Sb substituting for Te in TeSeO₄ (space group Cc, #9) (in the growth that favours it most) was studied in ML-r2SCAN with HSE06 band edges (remark: further charges may be stable), where its defect formation energy E^f for a mid-gap Fermi level equals 0.3 eV.
Within ML-r2SCAN meta-GGA, a neutral Rh vacancy defect in CuRhNiBa (space group R3m, #160) (Rh-rich) is found to have an E_f of 0.9 eV.
The Ti–Sc antisite pair in TiSc (space group Pmmn, #59) (charge: 0) was studied in ML-r2SCAN meta-GGA, where its site-exchange energy for two neighboring atoms equals 0.5 eV.
Within ML-r2SCAN+U+rVV10, Mn3BrCl7 (space group P3m1) is found to have a formation energy from the elements of -1.3 eV atom⁻¹.
Pd₄CoSb₅ (space group P4/mmm, #123) was studied in ML-r2SCAN meta-GGA, where its plasma energy equals 5.1 eV.
ZrNi2Ga on BeTe(001) was studied in ML-r2SCAN with HSE06 band edges (remark: this method failed a lab check), where its electron Schottky barrier equals 1.8 eV.
Within ML-HSE06 hybrid DFT, Ca substituting for As in Ag₃Na₃As₂ (space group R3̄m, #166) (remark: further charges may be stable) is found to have a trap level E_t − E_v (0/−) of 0.8 eV.
Fe(110) in contact with BeAl₂O₄(100) was studied in ML-r2SCAN+rVV10 with HSE06 band edges, where its electron Schottky barrier equals 4.7 eV.
the VH₂(111)/NbIr₃(111) interface was studied in ML-r2SCAN+rVV10 (remark: this method failed a lab check), where its W_sep equals 3.8 J m⁻².
amorphous B31Hf30Sr23Al16 oxynitride with 44% N was studied in ML-r2SCAN+rVV10 (remark: a learned potential made the glass), where its mass per unit volume equals 5.4 g/cm3.
Within ML-HSE06 hybrid DFT, interstitial F in AlF3 (space group P4/nmm) (remark: further charges may be stable) is found to have a trap level E_t − E_v (+/0) of 1.0 eV.
PdNiHfAs (space group Cmmm, #65) was studied in ML-r2SCAN meta-GGA, where its predicted VBM–CBM gap equals 0.0 eV.
Within ML-r2SCAN meta-GGA, Ga₂ZnTi (111) (space group P4/mmm, #123) is found to have a sulfur adsorption energy calculated with the r²SCAN functional of -2.0 eV.
Within an ML model of the study of adsorption in HSE06 (starting from r2SCAN+rVV10's structures), the (010) surface of La2GeSe5 (space group Pbam) is found to have an adsorption energy E_ads of CO calculated with the HSE06 hybrid functional of -0.4 eV.
CeZnK₂Se₄ (space group P2/m, #10) was studied in ML-r2SCAN+rVV10, where its electron band mass equals 29 m_e.
Within ML-r2SCAN meta-GGA, HfPd on amorphous HfO2 (remark: a learned potential made the glass) is found to have an unrelaxed work of adhesion of 3.3 J m⁻².